Machine-learning estimates:

| compound | symmetry | system | functional | remark | result |
|---|---|---|---|---|---|
| TiAs2O7 | P21/c | - | ML-r²SCAN + spin-orbit coupling | - | linear spin-splitting coefficient of the conduction band 0.000 eV Å |
| AlPdLa | P-62m | - | ML-r²SCAN | - | DOS(EF) (with SOC) 0.59 per eV per atom |
| GeW2O6 | Pm | - | ML-r²SCAN | - | ε2^inter(0.75 eV) 8 |
| Sn2MgCaO6 | R3 | - | ML-r²SCAN | - | shear sound velocity 3.6 km s⁻¹ |
| MgBe2V2O8 | P-3 | at 300 K | ML-r²SCAN+U | - | heat-capacity-weighted anharmonic linewidth-to-frequency ratio in percent 1.3 |
| Pd6TaY | P4/mmm | - | ML-r²SCAN | - | estimated Eg^SOC 0.0 eV |
| Sc6ZnSe3S2 | P3m1 | - | ML-r²SCAN | - | localized surface plasmon resonance quality factor −ε1/ε2 at 633 nm 0.3 |
| P21/m Ta2Se3(10-1) on P4mm BaTiO3(100) | - | - | ML-r²SCAN+rVV10 | - | smallest cross-interface atomic separation 2.4 Å |
| Bi2Ba2O7 | Imma | Cl-for-O substitution (Cl_O) | ML-HSE06 | further charges may be stable | (+/0) CTL below the CBM 0.0 eV |
| Pd7Te3 | C2/m | - | ML-r²SCAN | - | product of resistivity and mean free path 17 ×10⁻¹⁶ Ω m² |
| PdNiCsF5 | Imma | - | ML-r²SCAN+U | - | maximum atomic magnetic moment μ_max 1.8 μB |
| AgRh2Hf | P4/mmm | - | ML-r²SCAN | - | unscreened free-carrier plasma energy ħω_p 4.2 eV |